In place of calculations or measurements, all entries below give a machine-learned model's estimate of what the named method would yield. Some random noise has been added.

In the surrogate DFT (r2SCAN) description of a single S atom replacing Si at the Lu/Si(111) interface (remark: an idealized interface), the best-site segregation energy is -3.1 eV.
With surrogate DFT (r2SCAN), the interfacial dopant segregation energy for substitutional Si on the Ge site at the plane of contact between MoSi₂ and Ge(001) (remark: an idealized interface) is -0.1 eV.
With exchange and correlation described by surrogate DFT (r2SCAN), the solute segregation energy (energy with the dopant at its preferred interface site less that with it in the semiconductor) for an interface between V₃Si and Ge(110) containing the Ga_Ge substitutional defect (remark: an idealized interface) is about -0.6 eV.
The surrogate DFT (r2SCAN) value of the interfacial segregation energy for a substitutional Sn atom at the boundary between Si(111) and a film of CoSi₂ (remark: an idealized interface) is -0.2 eV.
The surrogate DFT (r2SCAN) number for the interface segregation energy of the VB/Ge(001) interface with vanadium at an interstitial site (remark: an idealized interface) is -3.42 eV.
For interstitial O at an interface site in the ScCu₂Ga/Ge(001) stack (remark: an idealized interface), surrogate DFT (r2SCAN) gives the interfacial segregation energy (energy at the preferred interface site, taking the semiconductor interior as zero) as -2.8 eV.
The dopant segregation energy for substitutional Be on the Si site at the plane of contact between VN and Si(001) (remark: an idealized interface), according to surrogate DFT (r2SCAN), is -2.1 eV.
Turning to one Na atom in an interstitial position at the buried interface of PtIn₂ (relaxed from COD 9009697)-covered Si(111) (remark: an idealized interface), the surrogate DFT (r2SCAN) best-site segregation energy (interface minus semiconductor interior) amounts to -2.1 eV.
The dopant segregation energy (best interface site relative to the semiconductor interior, negative if the interface is preferred) for Te at a site normally held by Ge at the buried interface of Hf₅Si₃ (Mn5Si3 type)-covered Ge(001) (remark: an idealized interface), according to surrogate DFT (r2SCAN), is about -2.95 eV.
We consider an interface between Os and Si(110) containing a single Ag interstitial (remark: an idealized interface), for which the surrogate DFT (r2SCAN) interface segregation energy (lowest-energy interface site minus semiconductor bulk site) is -1.76 eV.
Within surrogate DFT (r2SCAN), the interface segregation energy (lowest-energy interface site minus semiconductor bulk site) for the Mg-on-Si substitution at the junction of GdSi₂ and Si(001) (remark: an idealized interface) comes to -2.1 eV.
The segregation energy (minimum dopant energy over interface sites minus its energy within the semiconductor) obtained with surrogate DFT (r2SCAN) for interstitial W at the buried interface of Ga (α-gallium)-covered Si(111) (remark: an idealized interface) is about -2.0 eV.
Surrogate DFT (r2SCAN) interfacial segregation energy (energy at the preferred interface site, taking the semiconductor interior as zero) for the Pt_i defect in the interfacial region of V₃Ge/Si(001) (remark: an idealized interface): -2.3 eV.
Estimated segregation energy (energy change on moving the dopant from inside the semiconductor to its most stable interface site) for N on the Si sublattice at the junction of TaGe₂ and Si(110) (remark: an idealized interface) (surrogate DFT (r2SCAN)): -2.6 eV.
If you need the segregation energy (energy change on moving the dopant from inside the semiconductor to its most stable interface site) for Ge at a site normally held by Si at the Sc₃Si₅/Si(001) interface (remark: an idealized interface), surrogate DFT (r2SCAN) gives about -0.1 eV.
